Estimated by a model fitted to DFT

Formula, Symmetry, Case, Method, Remark, Result
Si-I, -, F–N defect pair (F_{i}–N_{i}), estimated HSE06, -, "E_bind (F_{i} (q = +1) + N_{i} (q = -1) → (F_{i}–N_{i}) (q = 0), positive if bound) 2.15 eV"
α-Al2O3, -, Be–C defect pair (Be_{Al}–C_{i}), ML-estimated HSE06, -, "E_bind (Be_{Al} (q = -1) + C_{i} (q = 0) → (Be_{Al}–C_{i}) (q = -1), positive if bound) 0.83 eV"
monoclinic HfO2, -, Ta–Fe defect pair (Ta_{Hf}–Fe_{i}), surrogate HSE06, -, "E_bind (Ta_{Hf} (q = +1) + Fe_{i} (q = +3) → (Ta_{Hf}–Fe_{i}) (q = +4), positive if bound) -0.62 eV"
zinc-blende InP, F-43m, interstitial C next to interstitial K, ML-predicted HSE06, shallow levels aren't counted, transition level ε(2+/1+) measured down from the CBM 1.1 eV
w-AlN, -, C–Cr defect pair (C_{N}–Cr_{i}), ML-HSE06, -, "E_bind (C_{N} (q = -1) + Cr_{i} (q = +1) → (C_{N}–Cr_{i}) (q = 0), positive if bound) 1.29 eV"
4H-silicon carbide, -, aluminum substitutional on carbon complexed with a manganese substitutional on carbon, ML-HSE06, -, "E_bind (neutral pair from neutral constituents, positive if bound) 1.18 eV"
cubic GaAs, -, Cd–N defect pair (Cd_{Ga}–N_{i}), ML-HSE06, -, "E_bind (Cd_{Ga} (q = -1) + N_{i} (q = +1) → (Cd_{Ga}–N_{i}) (q = 0), positive if bound) 0.6 eV"
wurtzite GaN, "P63mc, #186", C–O defect pair (C_{N}–O_{i}), estimated HSE06, shallow levels aren't counted, transition level ε(5+/4+) measured from the VBM 0.04 eV
InGaZnO4, P2/m, "Ga on In's site next to Re on Zn's site, an ordered alloy", estimated HSE06, shallow levels aren't counted, transition level ε(3+/2+) measured down from the CBM 1.29 eV
α-quartz SiO2, P3221, As on Si's site next to interstitial Na, ML-HSE06, shallow levels aren't counted, transition level ε(2+/1+) measured from the VBM 2.86 eV
monoclinic ZrO2, -, Na–Cu defect pair (Na_{Zr}–Cu_{i}), ML-predicted HSE06, -, "E_bind (Na_{Zr} (q = -3) + Cu_{i} (q = +2) → (Na_{Zr}–Cu_{i}) (q = -1), positive if bound) 2 eV"
bixbyite In2O3, "Ia-3, #206", Lu–Na defect pair (Lu_{In}–Na_{i}), estimated HSE06, -, "E_bind (Lu_{In} (q = 0) + Na_{i} (q = +1) → (Lu_{In}–Na_{i}) (q = +1), positive if bound) 0.02 eV"